# Output of a DFT surrogate for possibly hypothetical materials (not calculations)

Q: What does ML-r2SCAN+rVV10 give for a Cs₂O(0001) [R3̄m]/ZnO(0001)A [P6₃mc] junction, fit 2?
A: The minimum atom–atom distance between film and substrate is 2.91 Å.